Machine-learning estimates, not calculations

{"formula": "KPrO2(10-14) (R-3m) covered by Mg(10-11) (P6_3/mmc)", "xc": "estimated r2SCAN+rVV10", "remark": "this method failed a lab check: work of separation", "work of separation [J/m²]": 0.54}
{"formula": "Fd-3m Bi2Ru2O7(111) on P63/mmc SrIn2P2(0001)", "xc": "estimated r2SCAN+rVV10", "remark": "this method failed a lab check: work of separation", "work of separation [J/m²]": 1.99}